TlSb2F7 (P-1) | ML-r2SCAN+rVV10 | hole mass: 3.8 m_e
C₁₈H₃₂Y₈O₂ (P-1, #2) | ML-r2SCAN+rVV10 | hole mass: 4.2 m_e
NaBaCoF6 (Pa-3) | ML-r2SCAN+U | hole mass: 37 m_e
SrTcF6 (Cmc21) | ML-r2SCAN+U | hole mass: 25.8 m_e
C₁₀H₈N₂O₈Se₂V₂ (P-1, #2) | ML-r2SCAN+rVV10 | hole mass: 6.0 m_e
Li₃Nb₃SBr₁₆ (P1, #1) | ML-r2SCAN+rVV10 | hole mass: 6.1 m_e
C12Cs10ClFe3Si3 (P-1) | ML-r2SCAN+rVV10 | hole mass: 5.1 m_e
KAgHg2Br6 (R-3) | ML-r2SCAN+rVV10 | hole mass: 2.57 m_e
Ti₂IBrCl₂ (Pmn2₁, #31) | ML-r2SCAN+U+rVV10 | hole mass: 10.4 m_e
PbBr4 (P21/c) | ML-r2SCAN+rVV10 | hole mass: 3.9 m_e
C6H15AgF6N3As (P-1) | ML-r2SCAN+rVV10 | hole mass: 4.4 m_e
AlInS2IF (P-1) | ML-r2SCAN+rVV10 | hole mass: 1.28 m_e
Sr2La2Ge2CO10 (C2) | ML-r2SCAN | hole mass: 4.7 m_e
NiCaO₂ (R-3, #148) | ML-r2SCAN | hole mass: 5.0 m_e
CsAg₂BrCl₂ (P2₁/m, #11) | ML-r2SCAN+rVV10 | hole mass: 2.81 m_e
Sr₂PtGe₂O₈ (C2/m, #12) | ML-r2SCAN | hole mass: 3.15 m_e
S₄H₂Cl₅O₆As (Pc, #7) | ML-r2SCAN+rVV10 | hole mass: 13.2 m_e
RbY3Zr2O9 (P21/m) | ML-r2SCAN | hole mass: 4.3 m_e
Cs3ScV2O8 (R3m) | ML-r2SCAN | hole mass: 4.7 m_e
Cs₂Li₂UAs₄ (C2/m, #12) | ML-r2SCAN+rVV10 | hole mass: 1.56 m_e
ScAl3C3 (P63/mmc) | ML-r2SCAN | hole mass: 0.36 m_e
Hf2Ni2AlSb (I-42d) | ML-r2SCAN+rVV10 | hole mass: 1.21 m_e
Zn₆Co₂Te₃S₅ (Pccn, #56) | ML-r2SCAN+rVV10 | hole mass: 1.14 m_e
OsRhF₇ (P2₁/c, #14) | ML-r2SCAN+rVV10 | hole mass: 7.9 m_e